A fitted model's guesses for possibly hypothetical materials (not calculations)

With ML-r2SCAN, we obtain for orthorhombic Ho2GeO4S (Pbcm) (calculated at 300 K) an isotopically pure κph of 3.8 W/mK.
Calculations on cubic Mg3HgTe4 (P-43m) with ML-r2SCAN and r2SCAN+rVV10 yield a static k value of 9.9.